Machine-learning estimates, not calculations

1. LuMg(111) grown on YPt3(111): surrogate r2SCAN+rVV10 work per unit area to separate the interface into two free surfaces 3.8 J m-2
2. Pna21 ZnSiN2(120) on C2/m In2Si2O7(010): surrogate r2SCAN+rVV10 work per unit area to separate the interface into two free surfaces 1.7 J m-2